Machine-learning estimates, not calculations

Q: What does ML-estimated r2SCAN+rVV10 give for a Pmn21 TaIrTe4 (001)/Pm-3n Nb3Ge (111) stack?
A: The work of interfacial separation is 1.75 J/m².

Task: estimate the ML-estimated r2SCAN+rVV10 result for Pt3Sn(111) on NiSi(210) (MnP structure) (remark: this method has passed no lab check, and failed one on pairs that react).
Answer: work of separation (WoS) 3.15 J/m²